Surrogate-model predictions for known or invented materials (not calculations):

Crystal; Space group; Theory; Gap slope with pressure [meV/GPa]
BeSe2; Pa-3; ML-r2SCAN meta-GGA; -22
HgBeS2; I-42d; ML-r2SCAN meta-GGA; 37
HgGa2S4; C2/c; ML-r2SCAN meta-GGA; 50
Hf2N2S; Immm; ML-r2SCAN meta-GGA; 3
BiCdTe2Cl; Pnma; ML-r2SCAN meta-GGA; 23
Tl3Cu7Sn2Sb8F54; P21/m; ML-r2SCAN meta-GGA; -24
Zn(AsF6)F; Imma; ML-r2SCAN meta-GGA; -70